## Zr<sub>4</sub>NiPt [Amm2, #38]
ML-r²SCAN results
bulk modulus: 132 GPa